Estimates, from a fitted model

Table. ML-estimated direct gap [electron-volts].
C<sub>0.67</sub>Te<sub>1.9</sub>I<sub>0.1</sub> | 1.2
Ge<sub>0.66</sub>Sn<sub>0.34</sub>S | 1.4
Si0.72In0.28S | 2.5
Sn0.9In0.1Se | 0.8
ZnCdGe2As4 | 0.9
La<sub>2</sub>N<sub>3</sub> | 1.3
VSbS<sub>4</sub> | 1.3
Fe<sub>0.9</sub>V<sub>1.1</sub>S<sub>3</sub> | 0.61
KYI4O12 | 4.6
Ga<sub>1.2</sub>Fe<sub>0.8</sub>O<sub>3</sub> | 3.1
CdTmAgS3 | 2.8
As0.19Ge0.81 | 0.64
Ba<sub>3</sub>Sm<sub>4</sub>TeS<sub>8</sub> | 2.4
GeS<sub>0.6</sub>Se<sub>0.4</sub> | 1.4
Cs2NiC2 | 2.2
Sn<sub>3</sub>P<sub>3</sub>Rh | 1.0